Estimates from a network trained on simulations for known or invented materials (not calculations):

NaBa2Si2(110) (P4/mbm) by ML-DFT (r2SCAN) -> surface energy σ 0.5 J/m2
Sc10Mn12Co11Rh3 (P4/m) by ML-DFT (r2SCAN) -> ω_p 2.1 eV